Learned estimates of DFT results (not calculations):

* SrV2F6 (C2/m), at 300 K: ML-r2SCAN+U isotopically pure lattice thermal conductivity 3.6 W/(m K)
* rhombohedral AgNdS2 (R-3m, No. 166), temperature: 300: ML-r²SCAN mean lattice thermal conductivity with one isotope of each element at 300 K by the Boltzmann equation in r2SCAN 1.13 W/(m K)
* tetragonal O7Sr3Ti2 (I4/mmm, No. 139): ML-r²SCAN mean lattice thermal conductivity with one isotope of each element at 300 K by the Boltzmann equation in r2SCAN 4.5 W/(m K)
* orthorhombic Cs3CuLi2Te3 (Cmme, No. 67), temperature: 300: ML-r²SCAN mean lattice thermal conductivity with one isotope of each element at 300 K by the Boltzmann equation in r2SCAN 0.68 W/(m K)
* orthorhombic Mg2Po2SZn (Cmc21, No. 36): ML-r²SCAN mean lattice thermal conductivity with one isotope of each element at 300 K by the Boltzmann equation in r2SCAN 3.6 W/(m K)
* NaGe2N3 (Cmc21), at 300 K: ML-r²SCAN isotopically pure lattice thermal conductivity 33 W/(m K)
* orthorhombic Ba3Mg3MnTe9Zn2 (Cmcm, No. 63): ML-r²SCAN mean lattice thermal conductivity with one isotope of each element at 300 K by the Boltzmann equation in r2SCAN 0.78 W/(m K)
* orthorhombic GeO6Re2 (Ibam, No. 72), temperature: 300: ML-r²SCAN mean lattice thermal conductivity with one isotope of each element at 300 K by the Boltzmann equation in r2SCAN 33 W/(m K)
* monoclinic HfK2Se3 (C2/m, No. 12): ML-r²SCAN mean lattice thermal conductivity with one isotope of each element at 300 K by the Boltzmann equation in r2SCAN 1.36 W/(m K)
* monoclinic O6Pb2SbY (C2/c, No. 15): ML-r²SCAN mean lattice thermal conductivity with one isotope of each element at 300 K by the Boltzmann equation in r2SCAN 1.38 W/(m K)
* rhombohedral Mn3O8Pd (R-3m, No. 166), at a temperature of 300 K: ML-r2SCAN+rVV10 isotopically pure lattice thermal conductivity 82 W/(m K)
* tetragonal FMgMnSb (P4/nmm, No. 129), at a temperature of 300 K: ML-r²SCAN isotopically pure lattice thermal conductivity 2.44 W/(m K)
* Rb4La3BiS8 (P21/m): ML-r2SCAN+rVV10 mean lattice thermal conductivity with one isotope of each element at 300 K by the Boltzmann equation in r2SCAN 1.51 W/(m K)
* orthorhombic Br2I2Nb (Immm, No. 71): ML-r2SCAN+rVV10 mean lattice thermal conductivity with one isotope of each element at 300 K by the Boltzmann equation in r2SCAN 1.60 W/(m K)
* triclinic Ca2HfO6W (P1, No. 1), at a temperature of 300 K: ML-r2SCAN+U isotopically pure lattice thermal conductivity 5.5 W/(m K)
* tetragonal I4NiRb2 (I4/mmm, No. 139), at a temperature of 300 K: ML-r2SCAN+U isotopically pure lattice thermal conductivity 0.46 W/(m K)
* YBr3 (Pnnm), at 300 K: ML-r2SCAN+rVV10 isotopically pure lattice thermal conductivity 1.02 W/(m K)
* monoclinic Cd3K3P6Sr2U (C2/m, No. 12): ML-r²SCAN mean lattice thermal conductivity with one isotope of each element at 300 K by the Boltzmann equation in r2SCAN 1.89 W/(m K)
* monoclinic BiFeO6Sr2 (P21/m, No. 11), at a temperature of 300 K: ML-r2SCAN+U isotopically pure lattice thermal conductivity 2.82 W/(m K)
* tetragonal O8PrV2Y (I-4m2, No. 119), at a temperature of 300 K: ML-r²SCAN isotopically pure lattice thermal conductivity 6.0 W/(m K)
* hexagonal C2In2Sr (P63/mmc, No. 194), at a temperature of 300 K: ML-r²SCAN isotopically pure lattice thermal conductivity 12.9 W/(m K)
* monoclinic NpPu2Rb3S6 (C2/m, No. 12), temperature: 300: ML-r²SCAN mean lattice thermal conductivity with one isotope of each element at 300 K by the Boltzmann equation in r2SCAN 2.59 W/(m K)
* rhombohedral B4Bi3GdO12 (R32, No. 155), at a temperature of 300 K: ML-r²SCAN isotopically pure lattice thermal conductivity 1.41 W/(m K)
* Cs2KScP2 (Ibam), at 300 K: ML-r2SCAN+rVV10 isotopically pure lattice thermal conductivity 1.20 W/(m K)